Calculated results with some random noise added

1. α-aluminum oxide, vacancy on the aluminum sublattice complexed with aluminum-site calcium: approximate HSE06 (remark: Ca_Al–v_Al(+1) can rearrange into a lower defect; a lower state of Ca_Al–v_Al(+1) may be missing; Ca_Al–v_Al can rearrange into a lower defect; the host may rearrange around v_Al(+1); v_Al can rearrange into a lower defect) binding energy of the complex (positive means attraction) for Ca(Al)⁰ + V(Al)⁺¹ ⇌ (Ca(Al)-V(Al))⁺¹ 1.91 eV
2. diamond-cubic Ge [Fd-3m], In on Ge's site next to P on Ge's site: approximate HSE06 binding energy of the complex (positive means attraction) for Fermi energy at the valence band edge 0.65 eV
3. monoclinic ZrO2 [P21/c], Al on Zr's site next to interstitial H: approximate HSE06 binding energy of the complex (positive means attraction) for Al(Zr)⁻¹ + Hᵢ⁺¹ ⇌ (Al(Zr)-Hᵢ)⁰ 0.71 eV
4. rutile germania, vacancy on the germanium sublattice complexed with germanium-site arsenic: approximate HSE06 (remark: As_Ge–v_Ge can rearrange into a lower defect; v_Ge(-4) may not be converged; v_Ge can rearrange into a lower defect) binding energy of the complex (positive means attraction) for As(Ge)⁺¹ + V(Ge)⁻⁴ ⇌ (As(Ge)-V(Ge))⁻³ 2.02 eV